Neural-network predictions for known or invented materials (not simulated directly)

* BaYNiIr in Amm2: ML-r2SCAN ε″ (interband, 2 eV) 18.5
* rhombohedral Hf2S3 in R-3, no. 148: ML-r2SCAN ε″ (interband, 2 eV) 4.44
* Zn4Gd2O in I4/mmm: ML-r2SCAN ε″ (interband, 2 eV) 17.4
* Ta8Ti2Si6SbC in P4/mmm: ML-r2SCAN ε″ (interband, 2 eV) 22.6
* La3RuAl3Cu2 in P-62m: ML-r2SCAN ε″ (interband, 2 eV) 20.8
* monoclinic Cu2BeGeTe3Se in Cm, no. 8: ML-r2SCAN+rVV10 ε″ (interband, 2 eV) 4.90
* hexagonal Au4Zr in P-6m2, no. 187: ML-r2SCAN ε″ (interband, 2 eV) 17.2
* tetragonal Ni2Ti2Pd in I4/mmm, no. 139: ML-r2SCAN ε″ (interband, 2 eV) 17.8
* tetragonal La7Ho7Sc6Ag7Ir12 in P4mm, no. 99: ML-r2SCAN ε″ (interband, 2 eV) 16.8
* tetragonal NiAgZn2 in P4/mmm, no. 123: ML-r2SCAN ε″ (interband, 2 eV) 8.5
* orthorhombic Ti7NiLi5 in Cmcm, no. 63: ML-r2SCAN ε″ (interband, 2 eV) 20.0
* tetragonal Ag2AuZn in P4/mmm, no. 123: ML-r2SCAN ε″ (interband, 2 eV) 4.61
* CaIr3Pd15N2 in P4/mmm: ML-r2SCAN ε″ (interband, 2 eV) 19.5
* tetragonal YRh4In3 in P4/mmm, no. 123: ML-r2SCAN ε″ (interband, 2 eV) 19.5
* tetragonal Mg4CoAu3 in P4/mmm, no. 123: ML-r2SCAN ε″ (interband, 2 eV) 18.3
* orthorhombic Yb2Ag3Al2 in Cmcm, no. 63: ML-r2SCAN ε″ (interband, 2 eV) 15.5
* hexagonal Ba2HfAl2Zn6Ga16 in P-6m2, no. 187: ML-r2SCAN ε″ (interband, 2 eV) 32.7
* Sr2PdSn3 in Fmmm: ML-r2SCAN ε″ (interband, 2 eV) 15.8
* orthorhombic GePtAl in Pnma, no. 62: ML-r2SCAN ε″ (interband, 2 eV) 13.3
* orthorhombic La3NiSi2 in Pnma, no. 62: ML-r2SCAN ε″ (interband, 2 eV) 18.8
* tetragonal BaY3Ti4 in P4/mmm, no. 123: ML-r2SCAN ε″ (interband, 2 eV) 17.8
* cubic ZnNi4Rh in F-43m, no. 216: ML-r2SCAN ε″ (interband, 2 eV) 22.7
* tetragonal Zr3Sc4Ti2Ir3 in P4mm, no. 99: ML-r2SCAN ε″ (interband, 2 eV) 21.6
* BiMo4 in C2/m: ML-r2SCAN ε″ (interband, 2 eV) 32.1